Neural-network predictions for possibly hypothetical materials (not first-principles results)

compound & symmetry & functional & volume [Å³/atom] \\
\hline
Ba3Sr2Ca5Sn10Ge10 & P-4m2 & ML-DFT (r2SCAN) & 29 \\